These calculated values have been blurred a little, so none is exact

zinc-blende GaAs, Si_As substitutional defect and a single C atom replacing As on neighbouring sites / approximate HSE06 / stabilization energy of the pair in C_As(-1) + Si_As(-1) → C_As–Si_As(-2): 0.12 eV